Machine-learning estimates, not calculations

zinc-blende ZnSe [F-43m], Ni_i defect and Cl at an interstitial site side by side
functional: estimated HSE06
binding energy (positive if they attract) (Fermi level at the valence band's top): -0.26 eV

crystalline InGaZnO4, with Ga and Zn ordered in rows, As substituting for Zn adjacent to the Sn-on-Zn substitution
functional: estimated HSE06
energy gain upon As_Zn(+1) + Sn_Zn(+2) → As_Zn–Sn_Zn(+3): -0.46 eV

CuAu-I ordered InGaAs2 [P-4m2], nearest-neighbor pair of tantalum in place of one indium atom and beryllium at a gallium site, an ordered alloy
functional: estimated HSE06
energy released by the reaction Be_Ga(-1) + Ta_In(+2) → Be_Ga–Ta_In(+1): 0.47 eV

wurtzite GaN, one Si atom in place of a host Ga atom adjacent to a single Be interstitial
functional: estimated HSE06
binding energy associated with Si_Ga(+1) + Be_i(+2) → Si_Ga–Be_i(+3): -0.97 eV